At the ML-r²SCAN+rVV10 with HSE06 band edges level, a film of YGe3(010) on Ba2ZrO4(001), lattice match 2 (remark: this method failed a lab check) shows an n-SBH of 0.40 eV.
At the ML-r²SCAN+rVV10 with HSE06 band edges level, a film of Pd2B(110) on tetragonal BaTiO3(100) (remark: this method failed a lab check) shows an n-SBH of 0.32 eV.